Predictions of a model fitted to DFT for known or invented materials (not calculations):

At the ML-r²SCAN+rVV10 level, a neutral Se vacancy in AgCd2GaSe4 (space group Pmn21) (Se-rich) shows a ΔE_f of 2.53 eV. According to ML-r2SCAN, a neutral C vacancy defect (Va_C) in TaV2C2 (space group R-3m) (C-rich) has a ΔE_f of 1.76 eV. According to ML-r2SCAN, a neutral Sc vacancy defect (VSc) in K2ScF6 (space group P4_2/mnm) (Sc-rich) has a ΔE_f of 14.90 eV. At the ML-r²SCAN+U level, a neutral Tl vacancy defect (Va_Tl) in Tl2V2O7 (space group Fd-3m) (Tl-rich) shows a ΔE_f of 1.81 eV. At the ML-r2SCAN level, a neutral Al vacancy defect (VAl) in TiY2AlC2 (space group P6_3/mmc) (Al-rich) shows a ΔE_f of 1.54 eV. According to ML-r²SCAN+rVV10, a neutral Se vacancy defect (VSe) in Sb2SiSe7 (space group P2_1) (Se-rich) has a ΔE_f of 0.80 eV. According to ML-r2SCAN, a neutral S vacancy in NaS2 (space group I-42d) (S-rich) has a ΔE_f of 0.41 eV. According to ML-r²SCAN+rVV10, a neutral As vacancy in AlGaAs2 (space group I-42d) (As-rich) has a ΔE_f of 4.16 eV. At the ML-r²SCAN+rVV10 level, a neutral I vacancy in Cs9Ag3Sb2I6 (space group R-3m) (I-rich) shows a ΔE_f of 3.76 eV. According to ML-r²SCAN+rVV10, a neutral Zn vacancy defect (VZn) in Zn3FeCr8Se16 (space group R3m) (Zn-rich) has a ΔE_f of 1.64 eV. According to ML-r2SCAN, a neutral Sn vacancy in Ti4SnSb (space group P-6m2) (Sn-rich) has a ΔE_f of 3.09 eV. At the ML-r2SCAN level, a neutral S vacancy defect (VS) in AgBe3GaS5 (space group P1) (S-rich) shows a ΔE_f of 2.84 eV. According to ML-r2SCAN, a neutral O vacancy defect (VO) in NiGa3Ru4(BO3)8 (space group R-3) (O-rich) has a ΔE_f of 4.95 eV. According to ML-r2SCAN, a neutral O vacancy defect (VO) in Tl4Sn4O13 (space group F-43m) (O-rich) has a ΔE_f of 0.61 eV. At the ML-r2SCAN level, a neutral P vacancy defect (VP) in MgTa2P (space group P4/nmm) (P-rich) shows a ΔE_f of 3.62 eV. At the ML-r2SCAN level, a neutral O vacancy in LiMn2AgRu2O8 (space group Pmm2) (O-rich) shows a ΔE_f of 3.00 eV.